Calculated results with some random noise added

approximate hybrid DFT (HSE06) gives a titanium substitutional on aluminum next to a carbon substitutional on aluminum in alpha-aluminum oxide (remark: C_Al–Ti_Al(0) has rearranged away from the named sites) a transition level above valence band (+2/0) of 3.84 eV. approximate hybrid DFT (HSE06) predicts that an oxygen monovacancy next to a scandium substitutional on hafnium in hafnia (HfO2) (Pca2_1) has a transition level above valence band (+2/+1) of 0.49 eV.